ML-r2SCAN+rVV10 predicts that Y3InTe2 in No. 71 has an enthalpy of formation of -1.29 eV atom⁻¹.